At the ML-r²SCAN level, Ge2Pd8S3O2 (C2/m) shows an estimated energy band gap of 0.00 eV.